## V3Sn on Si(110)
ML-DFT-r2SCAN results
γ_int: 0.26 J m⁻²

## Ti3AlC2/Si (110) stack
ML-DFT-r2SCAN results
γ_int: -0.94 J m⁻²

## ScNi2Ga/AlGaAs2 (110) stack
ML-DFT-r2SCAN results
γ_int: 0.24 J m⁻²

## Mo3Ge/AlAs (001) stack
ML-DFT-r2SCAN results
γ_int: 1.55 J m⁻²

## ScB12 on InGaAs2(110)
ML-DFT-r2SCAN results
γ_int: 1.65 J m⁻²

## PdSn on InP(110)
ML-DFT-r2SCAN results
γ_int: 0.77 J m⁻²

## La/ZnO (0001) stack
ML-DFT-r2SCAN results
γ_int: -7.06 J m⁻²

## ScAs on Si(001), with segregated S
ML-DFT-r2SCAN results
γ_int: 0.97 J m⁻²

## Ni3Si/4H-SiC (0001) stack
ML-DFT-r2SCAN results
γ_int: 1.54 J m⁻²

## VRh3/AlN (0001) stack
ML-DFT-r2SCAN results
γ_int: 2.24 J m⁻²

## GdSi2 on GaN(10-10)
ML-DFT-r2SCAN results
γ_int: 0.35 J m⁻²

## MoB/AlGaN2 (10-10) stack
ML-DFT-r2SCAN results
γ_int: 2.55 J m⁻²